Machine-learning estimates, not calculations

Q: What does estimated r²SCAN+rVV10 give for Pa-3 PtP2(100) on F-43m GaAs(110)?
A: The interface separation energy is 1.4 J/m2.